# Learned estimates of DFT results

With ML-r2SCAN, we obtain for CaAg2P4O12 (P4/nbm) a hole mass of 3.5 m_e.

Calculations on monoclinic AlMnF7 (P2_1/c) with ML-r²SCAN+U yield a hole mass of 18.2 m_e.

With ML-r2SCAN, we obtain for KAg3Cd(CN)6 (P312) a hole mass of 1.76 m_e.

Calculations on GaAuNpS3 (Cmcm) with ML-r2SCAN yield a hole mass of 1.39 m_e.

Calculations on W4O5(PO4)2 (P1) with ML-r²SCAN+U yield a hole mass of 2.05 m_e.

Calculations on triclinic Ba4Mg3Be2H18 (P-1) with ML-r2SCAN yield a hole mass of 1.75 m_e.

With ML-r2SCAN, we obtain for tetragonal Cs2TlZn2F7 (I4/mmm) a hole mass of 2.05 m_e.

Calculations on hexagonal C14H11PmN2O11 (P-6) with ML-r²SCAN+rVV10 yield a hole mass of 10.1 m_e.

With ML-r2SCAN, we obtain for monoclinic SrMn4Al2Pd3O15 (P2_1) a hole mass of 7.0 m_e.

Calculations on monoclinic In3MoS7 (P2_1) with ML-r²SCAN+U yield a hole mass of 3.7 m_e.

With ML-r²SCAN+rVV10, we obtain for GeAt2 (P42/nmc) a hole mass of 0.69 m_e.

Calculations on monoclinic K2Cr2O7 (potassium dichromate(VI)) (C2/c) with ML-r2SCAN yield a hole mass of 21.3 m_e.

With ML-HSE06 with spin-orbit coupling where it matters, averaged at 300 K, over all directions, we obtain for tetragonal NaCa2MgSi2P5 (I-4) a mean hole mass in HSE06 of 0.86 mₑ.

Calculations on orthorhombic Na3Y2Re3O15 (Pnma) with ML-r2SCAN yield a hole mass of 9.5 m_e.

With ML-r2SCAN, we obtain for Al4SnS7 (Cm) a hole mass of 2.41 m_e.

Calculations on SrSc2S4 (P21/m) with ML-r²SCAN+rVV10, without spin-orbit coupling, averaged at 300 K, over all directions yield a mean hole mass of 0.71 mₑ.